intermetallic Zn2TaNi9 [#123] by ML-r2SCAN => vF,rms 2.71 ×10⁵ m/s
scandium molybdenum silver germanide (ScMoAg2Ge4) [#99] by ML-r2SCAN => absorption cross section per particle volume (C_abs/V) for a small sphere immersed in water, 700 to 1350 nm 3.41 μm²/μm³
Si37GeB16P16Os6 [#15] by ML-r2SCAN => second-order elastic constant C66 126.6 GPa
Ag2Gd3(AsO4)3 [#15] by ML-r2SCAN => DOS effective mass m*_DOS (holes) 8.8 m0
ordered ZnSe1.5S0.5 [#6], at T = 300 K by ML-r2SCAN => frequency ω at which the normalized cumulative κL reaches 90% 86 cm-1
BiI3 (0001)/WSe2 (0001), coincidence cell 2 by ML-r²SCAN+rVV10 => dipole potential step across the interface -0.04 eV
intermetallic Hf2Pd3IrAl2 [#156] by ML-r2SCAN => D(EF) with spin-orbit interaction 0.555 per eV per atom
HfZr2Pd2 [P4/mbm] by ML-r2SCAN => ε1 at 633 nm -6.7
KHoMg8Te4Se6 [#166] by ML-r²SCAN and r²SCAN+rVV10 => index of refraction (n) 2.31
rhodium platinum antimonide (RhPt4Sb5) [#123] by ML-r2SCAN => second-order elastic constant C13 107 GPa
intermetallic TiRhZnGa [#119] by ML-r2SCAN => ρ0 × λ 65 ×10⁻¹⁶ Ω m²
lithium gallium nitride (Li3GaN2) [#63] by ML-r²SCAN shifted to the HSE06 gap => direct absorption coefficient at 589 nm 0.0 per μm